Estimates for ideal, clean interfaces

MnAs(10-10) (P63/mmc)/TaN(10-11) (P-6m2) junction by surrogate r2SCAN+rVV10 → work of separation W_sep 2.53 J/m^2
P4/mmm NbIr(100) on Pnma Sr2Ge(010) by surrogate r2SCAN+rVV10 (remark: this method failed a lab check: work of separation) → work of separation W_sep 2.94 J/m^2
CdP2(110) (Pna21)/HfSe3(10-1) (P21/m) junction by surrogate r2SCAN+rVV10 → work of separation W_sep 0.54 J/m^2
MgB2(10-11) (P6/mmm)/Te2SO7(010) (Pmn21) junction by surrogate r2SCAN+rVV10 (remark: this method failed a lab check: work of separation) → work of separation W_sep 0.69 J/m^2
Fe(110) (Im-3m)/ZnSe(110) (F-43m) junction by surrogate r2SCAN+rVV10 (remark: this method failed a lab check: work of separation) → work of separation W_sep 1.78 J/m^2
MnPt(001) (P4/mmm)/LaCd(110) (Pm-3m) junction by surrogate r2SCAN+rVV10 → work of separation W_sep 2.78 J/m^2
Sb(0001) (R-3m)/Ta5N6(0001) (P63/mcm) junction by surrogate r2SCAN+rVV10 → work of separation W_sep 1.79 J/m^2
LaZn(100) (Pm-3m)/PrPt2(100) (Fd-3m) junction by surrogate r2SCAN+rVV10 → work of separation W_sep 3.15 J/m^2
YNi2(111) (Fd-3m)/WC(11-20) (P-6m2) junction by surrogate r2SCAN+rVV10 → work of separation W_sep 4.05 J/m^2
Ti2O(0001) (P-3m1)/RbIO3(11-20) (R3m) junction by surrogate r2SCAN+rVV10 (remark: this method failed a lab check: work of separation) → work of separation W_sep 6.87 J/m^2
film of Cu3Au(111) on Sr-terminated SrHfO3(010) by surrogate r2SCAN+rVV10 (remark: this method failed a lab check: a work of adhesion's change between two substrates) → work of separation W_sep 0.99 J/m^2
ErSb(100) (Fm-3m)/YGa2(0001) (P6/mmm) junction by surrogate r2SCAN+rVV10 → work of separation W_sep 1.83 J/m^2
I4/mcm Zr2Ni(110) on Pna21 ZnSiN2(100) by surrogate r2SCAN+rVV10 (remark: this method failed a lab check: work of separation) → work of separation W_sep 3.15 J/m^2
CoGe2(110) (Cmce)/LaCuO2(01-12) (R-3m) junction by surrogate r2SCAN+rVV10 (remark: this method failed a lab check: work of separation) → work of separation W_sep 1.42 J/m^2
BAs(100) (F-43m)/CaIr2P2(10-10) (P3221) junction by surrogate r2SCAN+rVV10 → work of separation W_sep 2.13 J/m^2
P63/mmc Nb2GaC(0001) on I4/mcm Fe2B(101) by surrogate r2SCAN+rVV10 → work of separation W_sep 4.7 J/m^2
film of W(110) on ZnF2(100) by surrogate r2SCAN+rVV10 (remark: this method has passed no lab check, and failed one on pairs that react) → work of separation W_sep 1.61 J/m^2
Mo2N(001) (I41/amd)/CoGa3(001) (P42/mnm) junction by surrogate r2SCAN+rVV10 → work of separation W_sep 3.52 J/m^2
AlAs(110) (F-43m)/KTbS2(10-14) (R-3m) junction by surrogate r2SCAN+rVV10 → work of separation W_sep 0.67 J/m^2
Cmcm ScSi(111) on Fm-3m HfN(100) by surrogate r2SCAN+rVV10 → work of separation W_sep 2.09 J/m^2
Fe(110) (Im-3m)/YPd3(111) (Pm-3m) junction by surrogate r2SCAN+rVV10 → work of separation W_sep 3.39 J/m^2
GaP(111)B (F-43m)/NaHoS2(0001) (R-3m) junction by surrogate r2SCAN+rVV10 → work of separation W_sep 0.87 J/m^2
Fm-3m Cu(100) on P-3m1 SrZn2P2(0001) by surrogate r2SCAN+rVV10 (remark: this method failed a lab check: work of separation) → work of separation W_sep 1.74 J/m^2
Li(110) (Im-3m)/Be(0001) (P63/mmc) junction by surrogate r2SCAN+rVV10 → work of separation W_sep 2.05 J/m^2